Estimates, from a fitted model

For each compound: ML-estimated band gap energy [electronvolts]; ML-estimated point of fusion [K]; ML-estimated bulk modulus [gigapascals]; ML-estimated formation enthalpy [eV/atom]; ML-estimated volume per atom [Å³/atom]
Cs8Rb3ZrBi3Cl24, 3.28 912 14.6 -1.9 35.1
Fe0.1Cd0.9Se, 1.82 1309 52 -0.66 27.1
Al0.78Ga0.22As0.56Sb0.44, 1.51 1350 66 -0.41 25.2
Tb3(B25C4)2, 1.56 2571 199 -0.22 8.25
K0.475Rb0.025GePb1.75S4, 2.08 1024 27.1 -0.62 25.7
Al0.64In0.117Ag0.013Ga0.23N, 4.01 2151 186 -1.2 11.23
V0.99Sb0.01Cl3, 2.05 734 16.0 -1.5 22.8
Sb1.6Ru0.4O3, 1.63 1063 44.3 -1.4 15.38
Sr2P3HO9, 7.50 1272 62 -2.8 13.11
ReOSe (P-1, triclinic), 1.00 1678 126 -0.9 15.44
Gd2Te2.4S0.6, 1.00 1714 53 -1.7 29.9
PrB2BrO4, 5.36 1394 74 -2.9 13.83
NiH2Se0.25S0.75O5 (C2/c, monoclinic), 4.43 897 59 -1.3 9.70
NdAl4AgSe8, 2.46 1395 39.5 -1.2 25.0
NaZn2GaO4, 3.63 1717 102 -2.0 12.59
Cs2KScBr6, 4.23 1026 15.3 -2.1 37.1